According to ML-r2SCAN, Sr₄MgFe₃Si₄ in No. 187 has a shear modulus of 27.4 GPa.

According to ML-r2SCAN+rVV10 with HSE06 band edges, the Pt₃Sn(111)/Sr-ended SrSnO₃(010) interface has an electron barrier of 0.94 eV.

At the ML-r2SCAN+rVV10 level, SnO(001) covered by RbSmS₂(10-14) (remark: this method failed a lab check) shows a work of separation of 0.31 J/m².

At the ML-r2SCAN level, Ba₈Sr₂Ca₂Ce₃Th₃ in No. 12 shows a formation energy of 0.09 eV/atom.

At the ML-r2SCAN level, Mn3FeCu2Sb2Ir2 in I4/mmm shows a bulk modulus of 136 GPa.

At the ML-r2SCAN level, Ca3Mg2Cu2P4 in P-3m1 (at 300 K) shows an isotopically pure lattice thermal conductivity of 5.0 W/(m K).

At the ML-r2SCAN+rVV10 level, WTaTe₅ in No. 2 shows a shear modulus of 22.9 GPa.

According to ML-HSE06, Er2MoO6 in C2/c has a formation energy of -3.05 eV/atom.